Estimates, from a fitted model

For each compound: ML-estimated E_g [eV]; ML-estimated melting point T_m [K]; ML-estimated Young's modulus [GPa]
CrTe₀.₄S₁.₆ | 0.8 1338 90
Sn₂Ge₂S₂Te₃ | 0.8 810 35
ZnTl₂GeTe₄ (I4̄2m) | 0.72 909 29
BiOCl₀.₆Br₀.₄ | 2.9 920 66
AuBa₃O₄Cl (Pnma) | 2.7 1615 67
NdRbGeSb₂ | 0.46 1224 46
Ba0.33Ca0.67Se | 3.7 2041 72
Ta₄CsN₇ | 1.6 2050 200
Hg₃Bi₂S₂I₈ | 2.1 664 22
LiCeAs0.05P3.95O12 | 4.4 1229 90
SnZr0.68Ti0.32Se3 | 0.8 1180 45
Cu₂CdGeS₂.₀₈Se₁.₉₂ | 1.7 1141 68
La₄Zr₀.₃Ti₂.₇O₁₂ | 3.9 2043 200
Cs₀.₅Ag₀.₅BaCS₃F | 3.3 941 29
ordered Si₀.₅Sn₀.₅SbS₄ | 1.9 893 32
Ag₃NaSe₂ | 0.9 1052 35